{"compound": "amorphous 72.7SnO₂–13.6Al₂O₃–13.6WO₃ (mol%)", "method": "ML-r²SCAN+rVV10", "remark": "a learned potential made the glass", "formation energy per atom [eV per atom]": -2.1}
{"compound": "Y (0001) on TiN (001)", "method": "ML-r²SCAN+rVV10", "remark": "this method failed a lab check", "work of separation [J m-2]": 2.3}
{"compound": "F-43m HoAuSn(100) on P42/mnm SnO2(100)", "method": "ML-r²SCAN+rVV10 with HSE06 band edges", "remark": "4f levels left out", "band offset VBM(HoAuSn) − VBM(SnO₂) [eV]": 3.7}
{"compound": "amorphous Si30Te37S17Se16", "method": "ML-r²SCAN with HSE06's shift", "remark": "a learned potential made the glass; this method failed a lab check", "estimated optical band gap (Tauc) [eV]": 1.4}
{"compound": "melt-quenched amorphous Nb₀.₇Ge₀.₃O₂.₃₅", "method": "ML-r²SCAN+rVV10", "remark": "a learned potential made the glass", "Young's modulus of elasticity [GPa]": 59}
{"compound": "Sc₂AuGe₇", "space_group": "P4mm", "method": "ML-r2SCAN", "plasma energy ħω_p [eV]": 4.6}
{"compound": "K₂ThSnTe₄", "space_group": "P2/m", "method": "ML-HSE06", "estimated energy band gap [eV]": 1.4}
{"compound": "CaPbP₁₄", "space_group": "Pnma", "system": "C-on-P substitution (C(P))", "method": "ML-HSE06", "remark": "further charges may be stable", "acceptor ionization energy (-/0) [eV]": 0.6}
{"compound": "tantalum pentoxide", "space_group": "Cmcm", "system": "(130) face", "method": "ML-r2SCAN", "specific surface energy [J m-2]": 0.8}
{"compound": "amorphous Si44Sr42Hf14 oxide", "method": "ML-r²SCAN with HSE06's shift", "remark": "a learned potential made the glass; this method failed a lab check", "estimated optical band gap (Tauc) [eV]": 6.0}
{"compound": "Hg(IO3)2", "space_group": "P21", "method": "ML-r²SCAN+U and HSE06", "electronic dielectric constant": 4.0}
{"compound": "Hf₇SiO₁₆", "space_group": "P4̄m2", "method": "ML-HSE06", "estimated energy band gap [eV]": 6.3}
{"compound": "Y₃ScGa₅Ir", "space_group": "C2/m", "method": "ML-r2SCAN", "G [GPa]": 55}
{"compound": "bertrandite (Be₄Si₂O₇(OH)₂)", "method": "ML-r²SCAN, averaged at 300 K, over all directions", "direction-averaged hole mass [mₑ]": 4}
{"compound": "melt-quenched amorphous Si₀.₉₁Ca₀.₀₉O₁.₉₁", "method": "ML-r²SCAN with HSE06's shift", "remark": "a learned potential made the glass; this method failed a lab check", "estimated optical band gap (Tauc) [eV]": 7.2}
{"compound": "MgMnO₂", "space_group": "P2₁/m", "method": "ML-HSE06", "estimated energy band gap [eV]": 3.5}